Approximate values from a learned model for known or invented materials (not calculations)

Within ML-r2SCAN, Li3Fe4Co2Ge6 (space group P-6) (remark: probably metallic, and in good metals electrons carry most of the heat) is found to have an amorphous limit of the lattice thermal conductivity of 1.08 W/m·K.
Y12Nb6Cu8Bi4O5 (space group Pbcm) was studied in ML-r2SCAN, where its Young's modulus of elasticity equals 150 GPa.